A V_Np center in orthorhombic AlNpO₄ (space group Pbcn) was studied in an ML model of the study of a defect (r2SCAN, against HSE06's band edges) (remark: further charges may be stable), where its defect's formation energy in mid-gap, under the growth that favours it equals 5.93 eV.